Compound, Theory, Remark, Effective work function (EWF) [eV]
"Sn₃Ta/a-ZrO₂ interface, interfacial oxygen 4.5 nm⁻²", ML-r²SCAN, a learned potential made the glass; this method failed a lab check, 4.3
crystalline NiPt/a-ZrO₂ interface, ML-r²SCAN, a learned potential made the glass; this method failed a lab check, 4.9
LaMn on amorphous ZrO2, ML-r²SCAN, a learned potential made the glass; this method failed a lab check, 3.6
crystalline MoV on amorphous Al2O3 with 7 O/nm² between them, ML-r²SCAN, a learned potential made the glass; this method failed a lab check, 4.7
ScMo/a-Al₂O₃ interface, ML-r²SCAN, a learned potential made the glass; this method failed a lab check, 3.4
Fe₃V/a-Al₂O₃ interface, ML-r²SCAN, a learned potential made the glass; this method failed a lab check, 4.2
Zn3Hf on amorphous Al2O3, ML-r²SCAN, a learned potential made the glass; this method failed a lab check, 3.8
Mg3Hf on amorphous SiO2, ML-r²SCAN, a learned potential made the glass; this method failed a lab check, 3.3
Zr₃Pt/a-HfO₂ interface, ML-r²SCAN, a learned potential made the glass; this method failed a lab check, 3.5
PtAl/a-SiO₂ interface, ML-r²SCAN, a learned potential made the glass; this method failed a lab check, 4.2
Co3Al on amorphous SiO2, ML-r²SCAN, a learned potential made the glass; this method failed a lab check, 4.1
Zr₃Mo/a-SiO₂ interface, ML-r²SCAN, a learned potential made the glass; this method failed a lab check, 3.6
crystalline HfC/a-SiO₂ interface, ML-r²SCAN, a learned potential made the glass; this method failed a lab check, 4.3
Re₃Bi/a-HfSiO₄ interface, ML-r²SCAN, a learned potential made the glass; this method failed a lab check, 4.5
CoZn on amorphous ZrO2 with 4.5 O/nm² between them, ML-r²SCAN, a learned potential made the glass; this method failed a lab check, 4.5
crystalline CrNb/a-Al₂O₃ interface, ML-r²SCAN, a learned potential made the glass; this method failed a lab check, 3.9